Compound & Symmetry & Theory & Refractive index perpendicular to the c axis at 589 nm \\
\hline
H12I2Sr7 & No. 174 & ML-r2SCAN shifted to the HSE06 gap & 2.04 \\